Estimated by a model fitted to DFT

## m-HfO2, complex formed by a Se-on-O substitution and a N-on-O substitution
surrogate HSE06 results
pair binding energy ((N(O)-Se(O))[3+] formed from N(O)[1+] + Se(O)[2+], positive if bound): 2.03 eV